Approximate values from a learned model for materials that may not exist (not first-principles results).

1. BO4V [I-4]: ML-DD-r2SCANH DD-r²SCANH direct–fundamental gap difference E_g,dir − E_g 0.082 eV